These calculated values have been blurred a little, so none is exact

| Compound | System | Theory | Remark | Result |
|---|---|---|---|---|
| 4H-SiC | Mg_{Si}–V_{Si} pair | approximate HSE06 hybrid DFT | Mg_Si–v_Si(0) can rearrange into a lower defect; Mg_Si–v_Si can rearrange into a lower defect | transition level ε(0/+) measured from the VBM 0.8 eV |
| m-HfO2 | C_{O}–Y_{Hf} pair | approximate HSE06 hybrid DFT | - | transition level ε(2+/3+) measured from the VBM 2.62 eV |
| m-ZrO2 | F_{O}–Ge_{Zr} pair | approximate HSE06 hybrid DFT | - | transition level ε(−/+) measured from the VBM 3.88 eV |